Estimated by a model fitted to DFT

Calculations on Rh(100) deposited on Li3Sb(111) with ML-r²SCAN+rVV10 (remark: this method failed a lab check: work of separation) yield a work of separation W_sep of 2.33 J/m². With ML-r²SCAN+rVV10, we obtain for RuAl(111) deposited on Nb4AlC3(0001) a work of separation W_sep of 5.25 J/m².